Estimates from a network trained on simulations for known or invented materials (not calculations)

According to ML-r²SCAN, cubic NiNbRu₄ in F4̄3m, #216 has a reflectance at 450 nm of 69 %.
According to ML-r²SCAN, Sc6SbP5 in C2/m has a reflectance at 450 nm of 41 %.
At the ML-r²SCAN level, Nb3Co5Si6AsP2 in P4/mmm shows a reflectance at 450 nm of 48 %.
At the ML-r²SCAN level, TiNi12Ge3 in P4/mmm shows a reflectance at 450 nm of 57 %.